The following values are all machine-learning estimates of the named functional's results, rather than calculations or measurements. Some random noise has been added.

The surrogate r2SCAN value of the best-site segregation energy for substitutional S at the Nb/Ge(111) interface (remark: an idealized interface) is -3.2 eV.
In this work, the separation energy per unit area (after relaxation, impurity kept on the side that minimizes the energy) for the Au(111)/B-ended NbB2(0001) (aluminium diboride structure) boundary decorated with S at a coverage of 1/2 ML (remark: this method has passed no lab check, and failed one on pairs that react) at the surrogate r2SCAN+rVV10 level is 0.6 J/m2.
We report the surrogate HSE06 defect binding energy (pair and separate parts all uncharged, positive means bound) for SiGe (F-43m) with In on the Si sublattice sitting right next to the Co interstitial as 1.1 eV.
If surrogate HSE06 is used for one Zr atom in an interstitial position bound to the Sn4V cluster in Ge (Fd-3m), the resulting interstitial trapping energy (energy before capture minus energy after, neutral charge states throughout) is about 1.6 eV.
The value we adopt for the surrogate r2SCAN interface segregation energy of substitutional Be on the Ge site at the interface that Ge(110) forms with Ag (remark: an idealized interface) is -0.45 eV.
In this work, the minimum segregation energy (interface minus semiconductor interior, at the most favourable site) for Zn substituting for Si at the interface that Si(111) forms with Pd2Ge (remark: an idealized interface) at the surrogate r2SCAN level is -1.4 eV.
As for one As atom in place of a host Si atom at an interface site in the TiRu (relaxed from COD 1537946)/Si(001) stack (remark: an idealized interface), the interface segregation energy (referenced to the dopant inside the semiconductor, negative if the best interface site attracts it) with surrogate r2SCAN comes out at about -0.6 eV.
In the case of the Sb/Si(110) heterointerface hosting the B_i defect (remark: an idealized interface), the segregation energy per dopant atom from surrogate r2SCAN is -2.39 eV.
Using surrogate HSE06, we find that the defect-pair binding energy (all species neutral, positive for attraction) for Ge (Fd-3m) containing Ca substituting for Ge and substitutional In on the Ge site as nearest neighbours is about 0.61 eV.
The entry for substitutional Bi on the Si site in the interfacial region of Sn/Si(110) (remark: an idealized interface) records the surrogate r2SCAN segregation energy (minimum dopant energy over interface sites minus its energy within the semiconductor) as -1.30 eV.
In surrogate r2SCAN, the segregation energy (dopant energy at the best interface site minus that inside the semiconductor) associated with a single Cr interstitial placed at the HfRh (relaxed from COD 1522742)-on-Si(111) interface (remark: an idealized interface) is about -2.21 eV.
For the work of separation for Os(0001) in contact with TiO2(100) (rutile structure) across an interface containing a sheet density of 1.3e15 C atoms per cm² (remark: not checked against measurements), the surrogate r2SCAN value is 0.8 J/m2.
Note that the surrogate r2SCAN relaxed adhesion energy (work per area to split the interface, minimized over which surface keeps the impurity) for Co(0001) on rock salt-type TiN(110) with Si at 0.17 monolayer coverage where the two meet (remark: not checked against measurements) is 3.3 J/m².
Method: surrogate r2SCAN+rVV10; property: film-substrate work of separation (including relaxation, with the impurity remaining on the surface where it is more stable); structure: HfGeO4(001) (scheelite structure) covered first with 9.4 atoms of S per square nanometre and then with Ag(001) (remark: this method failed a lab check: a work of adhesion's change between two substrates); value: about 0.2 J/m².
